Task: estimate the ML-r2SCAN+rVV10 result for Ba₂ScPaPt in No. 62.
Answer: ΔHf -0.3 eV per atom

Task: estimate the ML-r2SCAN+U result for CaAgNiF₆ in No. 15 (remark: without LO-TO splitting).
Answer: highest Γ-point phonon frequency 469 cm^-1

Q: What does ML-r2SCAN+U give for Ra₂ScUZn₂O₈ in No. 156?
A: The CBM effective mass is 6 m_e.

Q: What does ML-r²SCAN give for a-SnO₂-In₂O₃-Ga₂O₃-MgO (molar ratio 76.9:13.6:4.7:4.7) (remark: a learned potential made the glass)?
A: The static relative permittivity εr is 15.

Q: What does ML-r²SCAN give for KLa₈Zr₃Si₅Sb₅ in No. 146?
A: The modulus of rigidity (G) is 32 GPa.

Q: What does ML-HSE06 + spin-orbit coupling give for the In₀.₉₃₇₅Al₀.₀₆₂₅P/In₀.₂₅Al₀.₃₇₅Ga₀.₃₇₅As heterojunction, pseudomorphic on GaAs(001) (remark: this method failed a lab check)?
A: The valence band step from In₀.₂₅Al₀.₃₇₅Ga₀.₃₇₅As to In₀.₉₃₇₅Al₀.₀₆₂₅P is -0.3 eV.

Q: What does ML-HSE06 on a learned potential's paths give for Sb vacancy migration in Ba₂SbAt in No. 166 (path: the easiest)?
A: The activation energy for migration is 1.7 eV.

Q: What does ML-HSE give for CsGd₂CuTe₄ in No. 12?
A: The predicted band gap is 1.3 eV.

Q: What does ML-r2SCAN+rVV10 with HSE06 band edges give for a film of hexagonal Y₅Ge₃ (0001) on zinc-blende AgI (111)B (remark: this method failed a lab check)?
A: The Schottky barrier height for electrons is 0.5 eV.

Task: estimate the ML model of the study of adsorption in HSE06+D4 (starting from r2SCAN's structures) result for the (010) surface of Th2Ni2In in Cmmm.
Answer: E_ads of CO (HSE06+D4) -2.2 eV

Task: estimate the ML-HSE06 on a learned potential's paths result for Se vacancy migration in GaYSe₃ in No. 161 (ion charge: -2, path: the easiest).
Answer: activation energy for migration 0.9 eV

Q: What does ML-r2SCAN+rVV10 give for a-HfO₂-Al₂O₃-Ta₂O₅ (molar ratio 85.1:8:6.9) (remark: a learned potential made the glass)?
A: The ΔE_form is -3.6 eV per atom.

Task: estimate the ML-r2SCAN+rVV10 result for amorphous Sc71La29 oxynitride with 54% N (remark: a learned potential made the glass).
Answer: E-modulus 113 GPa

Q: What does ML-r²SCAN give for HfMn₂Ni₉ in No. 123?
A: The ΔHf is -0.3 eV per atom.

Q: What does ML-r²SCAN give for BaTa2O6 in P42/mnm?
A: The mh is 2.1 m_e.

Task: estimate the ML-r²SCAN result for Ca₂Fe₄AlGe₃ in No. 166.
Answer: predicted band gap 0.0 eV